Machine-learning estimates, not calculations

Formula; Method; Remark; Work of interfacial separation [J m-2]
YSi (001) [Cmcm] deposited on Si (100) [Fd-3m]; ML-estimated r2SCAN+rVV10; this method failed a lab check: work of separation; 2
Pnnm CuSe2(010) on Pm-3m NdB6(111); ML-estimated r2SCAN+rVV10; -; 1